These notes report only estimates from a machine-learned model of what the named methods would give, not calculations or measurements. Some random noise has been added.

Turning to a single Zn interstitial at the junction of Au and SiGe(001) (remark: an idealized interface), the estimated r2SCAN best-site segregation energy (interface minus semiconductor interior) amounts to -2.7 eV.
Here the best-site segregation energy (interface minus semiconductor interior) for the Tl/Si(001) interface with the Zn_i defect (remark: an idealized interface) is given by estimated r2SCAN as about -1.98 eV.
Estimated r2SCAN interface segregation energy (referenced to the dopant inside the semiconductor, negative if the best interface site attracts it) for a substitutional P atom located at the Si(001)/Rh3Se8 boundary (remark: an idealized interface): -0.7 eV.
Here the solute segregation energy (energy with the dopant at its preferred interface site less that with it in the semiconductor) for amorphous Sc0.9Al0.1O1.5 on Si(001) with Ti at an interstitial site at the interface (remark: an idealized interface; a learned potential made the glass) is given by estimated r2SCAN as -3.11 eV.
At the estimated r2SCAN level, the energy of segregation (dopant at the optimal interface site minus dopant in the semiconductor) for the Sn_Si substitutional defect in the interfacial region of YIn/Si(111) (remark: an idealized interface) is about -0.85 eV.
Using estimated r2SCAN, we find that the segregation energy (energy change on moving the dopant from inside the semiconductor to its most stable interface site) for the In-on-Si substitution at the interface of Si(111) with an overlayer of IrGa (remark: an idealized interface) is -1.49 eV.
According to estimated r2SCAN, the segregation energy (minimum dopant energy over interface sites minus its energy within the semiconductor) for the In_Si substitutional defect in the interfacial region of VH2/Si(001) (remark: an idealized interface) equals about -1.6 eV.
The dopant segregation energy (positive if the dopant prefers the semiconductor interior to every interface site) obtained with estimated r2SCAN for C occupying one Si site at the boundary between SiGe(110) and a film of Mo (bcc) (remark: an idealized interface) is -1.19 eV.
Next is the Ti interstitial located at the SiGe(110)/Cr boundary (remark: an idealized interface), where estimated r2SCAN puts the dopant segregation energy (positive if the dopant prefers the semiconductor interior to every interface site) at -2.3 eV.
For C on a host lattice site located at the Si(001)/Nb3Ge boundary (remark: an idealized interface), we find the estimated r2SCAN interfacial segregation energy (energy at the preferred interface site, taking the semiconductor interior as zero) to be -0.89 eV.
Estimated r2SCAN solute segregation energy (energy with the dopant at its preferred interface site less that with it in the semiconductor) for an extra C atom between lattice sites at the interface of HfGe2 (C49) on Si(001) (remark: an idealized interface): about -2.6 eV.
Method: estimated r2SCAN; property: minimum segregation energy (interface minus semiconductor interior, at the most favourable site); structure: a substitutional Sb atom at the interface between Pt2Si and Si(110) (remark: an idealized interface); value: -0.8 eV.
Within estimated r2SCAN, the segregation energy for the O_i defect at the interface that Si(111) forms with PdCoO2 (delafossite) (remark: an idealized interface) comes to about -1.8 eV.
Density functional theory with estimated r2SCAN puts the bulk-to-interface segregation energy for the RhSi (FeSi type)/Si(110) interface with Bi on a host lattice site (remark: an idealized interface) at -0.6 eV.
When ZrGe2 (C49) on SiGe(110) with a single Bi atom replacing Si at the interface (remark: an idealized interface) is treated with estimated r2SCAN, the segregation energy is about -1.4 eV.
Estimated r2SCAN puts the interfacial segregation energy (energy at the preferred interface site, taking the semiconductor interior as zero) for the Ge-on-Si substitution at the junction of HfSn and Si(001) (remark: an idealized interface) at -0.16 eV.
The estimated r2SCAN functional places the best-site segregation energy (interface minus semiconductor interior) for Sn at a site normally held by Ge where In meets Ge(111) (remark: an idealized interface) at -0.3 eV.
